Surrogate-model predictions

The antimony–chlorine complex (Sb_C–Cl_C) in 4H-silicon carbide was studied in ML-predicted hybrid DFT (HSE06), where its E_b for neutral defects (energy released on pairing) equals 0.73 eV.